# Properties predicted by machine learning for materials that may not exist (not first-principles results)

ML-r2SCAN+rVV10 run on Ba₃CaGe₈SbAs₃ (space group #122) finished: bulk modulus = 46 GPa
ML-r²SCAN run on amorphous Ti-doped SiO2 (12 cation % Ti) (remark: a learned potential made the glass) finished: formation energy = -2.9 eV/atom
ML-r²SCAN run on Zn₂Ga₂O₅ (space group #2) (remark: without LO-TO splitting) finished: top optical phonon = 718 cm-1
ML-r2SCAN+rVV10 run on CaTe3S6 (space group Cmc21) finished: mean electron mass = 0.5 m_e